Formula  Symmetry  Functional  Workfunction [eV]
Bi3LiZr5(11-20) surface  P63/mcm  ML-r²SCAN  3.79